Estimates from a network trained on simulations for possibly hypothetical materials (not calculations).

| compound | space group | theory | largest atomic moment [μB] |
|---|---|---|---|
| CaPt47Cu16 | I4/mmm | ML-r2SCAN | 0.21 |